1. La3ZrIr12Pt8 (space group P6/mmm): ML-r²SCAN bulk modulus 237 GPa
2. amorphous Zr27.9La6.5O65.6: ML-r2SCAN+rVV10 (remark: a learned potential made the glass) density 5.66 g/cm³
3. amorphous As32Ge26Se42: ML-r2SCAN with HSE06's shift (remark: a learned potential made the glass; this method failed a lab check) estimated Tauc gap 1.16 eV
4. RhPb on a N-terminated diamond (110) substrate: ML-r²SCAN interface energy 5.07 J/m²
5. K2ScGaB4H18 (space group Cmm2): ML-r²SCAN mean electron mass 2.36 m_e
6. ZrO2–crystalline AgTi interface, with 7 interfacial O atoms per nm²: ML-r²SCAN (remark: a learned potential made the glass) unrelaxed work of separation 3.88 J/m²
7. SrGeO3/BaSnO3 heterostructure, pseudomorphic on K0.5Ag0.5TaO3(001): an ML model of a dielectric-dependent hybrid+SOC (remark: this method failed a lab check) electron barrier from the first layer into the second 0.83 eV
8. amorphous P16.3Zr9Mg6Zn2O66.7: ML-r2SCAN+rVV10 (remark: a learned potential made the glass) formation energy -2.90 eV/atom